Surrogate-model predictions

Calculations on the F interstitial and the Te_N substitutional defect on neighbouring sites in hexagonal GaN with ML-predicted HSE06 yield a complex binding energy for total charge +2 of 0.83 eV.